ML estimates for materials that may not exist.

Calculations on triclinic iridium ditelluride (IrTe2) (space group P1) with ML-r2SCAN yield a daylight through a 10 nm film of 24 %.
With ML-r2SCAN, we obtain for BaSc2Ge5 (space group Immm) a daylight through a 10 nm film of 23 %.
Calculations on tetragonal Ca2MgIn3NiAu3 (space group P-4m2) with ML-r2SCAN yield a daylight through a 10 nm film of 35 %.
With ML-r2SCAN, we obtain for orthorhombic Pd3Au2Al (space group Cmmm) a daylight through a 10 nm film of 30 %.